A fitted model's guesses for known or invented materials (not first-principles results)

1. K2PdSiTe4 (space group I4/mcm, no. 140): ML-r2SCAN+rVV10 m_h* 1.08 m_0
2. AsBiSr3 (space group Pmmn, no. 59): ML-r2SCAN+rVV10 m_h* 0.62 m_0